Estimates, from a fitted model

# ML-estimated coefficient of thermal conductivity [W m⁻¹ K⁻¹]
Sm3In5O12: 5.9
LiBrO3: 1.4
CrAs2: 6.4
HfSe1.5Te0.5: 3.0
BeSiP2: 65
KYbNiWO6: 3.1
Rb4PbCl5.75F0.25: 0.45
Ag3BiSe4: 0.70